Surrogate-model predictions

surrogate HSE06 hybrid DFT predicts that Na on Ga's site next to interstitial F in wurtzite GaN (P63mc) (remark: shallow levels aren't counted) has a (0/+) donor level below the conduction band of 2.79 eV.
ML-predicted HSE06 hybrid DFT gives interstitial K next to interstitial vanadium (V, which isn't a vacancy) in HfO2 (Pca21) (remark: shallow levels aren't counted) a (+/2+) double donor level below the conduction band of 2.03 eV.